Machine-learning estimates, not calculations

Tb₂O₂Te(101)/Si(110) by estimated r2SCAN+rVV10 => work of separation 1.2 J/m²
Fm-3m NiO(100) on Fm-3m PbSe(100) by estimated r2SCAN+rVV10 => work of separation 0.7 J/m²
Nb₂Se(001)/BAs(100) by estimated r2SCAN+rVV10 (remark: this method failed a lab check: work of separation) => work of separation 1.3 J/m²
VNi₃(112)/Na₂O(111) by estimated r2SCAN+rVV10 (remark: this method failed a lab check: work of separation) => work of separation 0.7 J/m²
Ti(0001)/Zr₅Si₃(101̄0) by estimated r2SCAN+rVV10 => work of separation 4.2 J/m²
Sm(0001)/MgPd(110) by estimated r2SCAN+rVV10 => work of separation 2.3 J/m²
Ru(0001)/BaTiF₆(112̄0) by estimated r2SCAN+rVV10 (remark: this method failed a lab check: work of separation) => work of separation 0.5 J/m²
Fm-3m Ca(100) on R-3m PdCoO2(01-15) by estimated r2SCAN+rVV10 => work of separation 3.1 J/m²
TiSe₂(0001)/TbTe(100) by estimated r2SCAN+rVV10 => work of separation 0.9 J/m²
Fm-3m Ir2P(100) on P63/mmc Ti3SiC2(0001) by estimated r2SCAN+rVV10 => work of separation 6.5 J/m²
CdTe(100)/MgO(100) by estimated r2SCAN+rVV10 => work of separation 0.4 J/m²
HfIr₃(100)/CoSi₂(110) by estimated r2SCAN+rVV10 => work of separation 5.1 J/m²
trigonal GeO₂(101̄1)/RbCl(100) by estimated r2SCAN+rVV10 => work of separation 0.6 J/m²
OsAl₂(001)/MnPS₃(001) by estimated r2SCAN+rVV10 => work of separation 0.9 J/m²
TiS₃(101)/Sr₃P₂O₈(011̄5) by estimated r2SCAN+rVV10 => work of separation 0.5 J/m²
Co₂MnSn(100)/Hf(101̄1) by estimated r2SCAN+rVV10 => work of separation 4.8 J/m²
Yb(111)/AgScSe₂(101̄0) by estimated r2SCAN+rVV10 (remark: this method failed a lab check: work of separation) => work of separation 2 J/m²
YP(100)/HfIr₃(100) by estimated r2SCAN+rVV10 => work of separation 4.5 J/m²
I4/mmm TaNi2(110) on Pm-3m NbIr3(100) by estimated r2SCAN+rVV10 => work of separation 5.5 J/m²
Ag₃Sn(100)/Tl(101̄0) by estimated r2SCAN+rVV10 => work of separation 1.1 J/m²
PtSn₂(111)/La₂O₂Te(103) by estimated r2SCAN+rVV10 (remark: this method failed a lab check: work of separation) => work of separation 0.7 J/m²
TiSb₂(110)/PaAs(100) by estimated r2SCAN+rVV10 => work of separation 1.4 J/m²
RhTe(101̄0)/TlI(111) by estimated r2SCAN+rVV10 (remark: this method failed a lab check: work of separation) => work of separation 0.3 J/m²
Pb(110)/BeS(110) by estimated r2SCAN+rVV10 (remark: this method failed a lab check: work of separation) => work of separation 0.4 J/m²
P63/mmc Cd(0001) on Pnma GdAlO3(110) by estimated r2SCAN+rVV10 (remark: this method failed a lab check: work of separation) => work of separation 0.5 J/m²
Pm-3n Nb3Pt(100) on Fd-3m C(110) by estimated r2SCAN+rVV10 (remark: this method failed a lab check: work of separation) => work of separation 4.9 J/m²
Pt(110)/RbLuSe₂(112̄0) by estimated r2SCAN+rVV10 (remark: this method failed a lab check: work of separation) => work of separation 1.7 J/m²
Pm(0001)/CuBSe₂(101) by estimated r2SCAN+rVV10 (remark: this method failed a lab check: work of separation) => work of separation 2.2 J/m²
SrPd₂(100)/V₃Sn(100) by estimated r2SCAN+rVV10 => work of separation 2.9 J/m²
Li(110)/ZrC(001) by estimated r2SCAN+rVV10 (remark: this method has passed no lab check, and failed one on pairs that react) => work of separation 1.6 J/m²
NbO(100)/Ag₂BaGeS₄(001) by estimated r2SCAN+rVV10 (remark: this method failed a lab check: work of separation) => work of separation 2.4 J/m²
NiSi₂(110)/HfIr₃(110) by estimated r2SCAN+rVV10 => work of separation 5 J/m²